Estimated by a model fitted to DFT

With ML-estimated HSE06, we obtain for phosphorus at a hafnium site paired with a nickel interstitial in monoclinic HfO2 (space group P21/c) a binding energy (positive if they attract) (between neutral defects) of 1.39 eV.